Surrogate-model predictions

## rhombohedral LaAlO3 in R-3c, Be on La's site next to Zn on La's site
ML-predicted hybrid DFT (HSE06) results
binding energy (positive if they attract) (Fermi level at the conduction band's bottom): -0.08 eV